# Predictions of a model fitted to DFT for possibly hypothetical materials

With ML-r2SCAN with HSE06 band edges, we obtain for carbon substituting for nitrogen in Ca(N3)2 (calcium diazide) in Fddd (remark: further charges may be stable) a transition level ε(0/−) measured from the VBM of 1.89 eV. With ML-r2SCAN with HSE06 band edges, we obtain for Li on Zn's site in ZnCO3 in R-3c (remark: further charges may be stable) a transition level ε(0/−) measured from the VBM of 1.06 eV. With ML-r2SCAN with HSE06 band edges, we obtain for Dy on W's site in Cd2MgWO6 in P21/c (remark: further charges may be stable; 4f levels left out) a transition level ε(0/−) measured from the VBM of 1.13 eV. Calculations on germanium substituting for arsenic in SiAs (silicon monoarsenide) in C2/m with ML-HSE06 (remark: further charges may be stable) yield a transition level ε(0/−) measured from the VBM of 0.21 eV. With ML-r2SCAN+rVV10 with HSE06 band edges, we obtain for niobium substituting for molybdenum in MoTe2 (molybdenum(IV) telluride) in P63/mmc (remark: further charges may be stable) a transition level ε(0/−) measured from the VBM of 0.15 eV. With ML-r2SCAN with HSE06 band edges, we obtain for carbon substituting for oxygen in Na3AgO2 in Ibam (remark: further charges may be stable) a transition level ε(0/−) measured from the VBM of 2.00 eV. Calculations on oxygen substituting for fluorine in CaClF (calcium chlorofluoride) in P4/nmm with ML-r2SCAN with HSE06 band edges (remark: further charges may be stable) yield a transition level ε(0/−) measured from the VBM of 2.31 eV. Calculations on As vacancy in AlGeAs in P3m1 with ML-r2SCAN with HSE06 band edges (remark: further charges may be stable) yield a transition level ε(0/−) measured from the VBM of 0.54 eV. Calculations on Mg on Y's site in LaY7O12 in C2/c with ML-DD-RSH-CAM (remark: further charges may be stable) yield a transition level ε(0/−) measured from the VBM of 2.10 eV. With ML-DD-RSH-CAM, we obtain for a calcium-site vacancy in Sr2Ca2GeTe2 in Fdd2 (remark: further charges may be stable) a transition level ε(0/−) measured from the VBM of 0.34 eV. Calculations on a scandium-on-oxygen antisite defect in AgScW2O8 in P1 with ML-DD-RSH-CAM (remark: further charges may be stable) yield a transition level ε(0/−) measured from the VBM of 3.15 eV. Calculations on Si on V's site in Eu2Gd2V4WO19 in I-4m2 with ML-r2SCAN with HSE06 band edges (remark: further charges may be stable) yield a transition level ε(0/−) measured from the VBM of 1.37 eV. With ML-HSE06, we obtain for Ag vacancy in AgGaS2 in C2/m (remark: further charges may be stable) a transition level ε(0/−) measured from the VBM of 0.12 eV. With ML-HSE06, we obtain for aluminum substituting for tin in ScAuSn in F-43m (remark: further charges may be stable) a transition level ε(0/−) measured from the VBM of 0.01 eV. Calculations on Mg on Bi's site in Bi2Te3 in R-3m with ML-r2SCAN+rVV10 with HSE06 band edges (remark: further charges may be stable) yield a transition level ε(0/−) measured from the VBM of 0.00 eV. With ML-HSE06, we obtain for carbon substituting for phosphorus in SrAgP in P63/mmc (remark: further charges may be stable) a transition level ε(0/−) measured from the VBM of 0.00 eV. Calculations on potassium substituting for barium in BaBi2O4 in C2/m with ML-HSE06 (remark: further charges may be stable) yield a transition level ε(0/−) measured from the VBM of 0.47 eV. With ML-DD-RSH-CAM, we obtain for lithium substituting for zinc in Mg2ZnSe2S in Cmc21 (remark: further charges may be stable) a transition level ε(0/−) measured from the VBM of 1.06 eV. Calculations on Cu on Mo's site in CuGaMoO5 in P21/c with ML-r2SCAN with HSE06 band edges (remark: further charges may be stable) yield a transition level ε(0/−) measured from the VBM of 0.88 eV. With ML-r2SCAN with HSE06 band edges, we obtain for lithium substituting for gallium in GaBN2 in I-42d (remark: further charges may be stable) a transition level ε(0/−) measured from the VBM of 0.83 eV. With ML-PBE0, we obtain for magnesium substituting for gallium in Ga2O3 (gallium sesquioxide) in C2/m (remark: further charges may be stable) a transition level ε(0/−) measured from the VBM of 1.32 eV. With ML-r2SCAN+rVV10 with HSE06 band edges, we obtain for a selenium-on-tungsten antisite defect in Cs2W2Se3S2 in R3 (remark: further charges may be stable) a transition level ε(0/−) measured from the VBM of 0.93 eV. Calculations on cobalt substituting for copper in CuMg2BS4 in Pmn21 with ML-HSE06 (remark: further charges may be stable) yield a transition level ε(0/−) measured from the VBM of 3.58 eV. Calculations on a cobalt-site vacancy in La2CoTiS5 in P21/m with ML-r2SCAN with HSE06 band edges (remark: further charges may be stable) yield a transition level ε(0/−) measured from the VBM of 0.39 eV.